Machine-learning estimates for known or invented materials

- R-3m RbLuS2(10-11) on I-42d CuInS2(110): ML-r2SCAN+rVV10 with HSE06 band edges ΔE$_{v}$ (RbLuS$_{2}$ relative to CuInS$_{2}$) -0.6 eV
- CaSO$_{4}$(100) [Cmcm]/KCl(100) [Fm-3m], coincidence cell 3: ML-r2SCAN+rVV10 with HSE06 band edges ΔE$_{v}$ (CaSO$_{4}$ relative to KCl) -0.8 eV
- BeP$_{2}$(110) [C2/c]/GeSb$_{2}$Te$_{4}$(0001) [R-3m]: ML-r2SCAN+rVV10 with HSE06 band edges ΔE$_{v}$ (BeP$_{2}$ relative to GeSb$_{2}$Te$_{4}$) -0.5 eV
- BeS(110) [F-43m]/ScAlN$_{2}$(010) [Pmc2$_{1}$] [wurtzite (10-10)], coincidence cell 2: ML-r2SCAN+rVV10 with HSE06 band edges ΔE$_{v}$ (BeS relative to ScAlN$_{2}$) 0.1 eV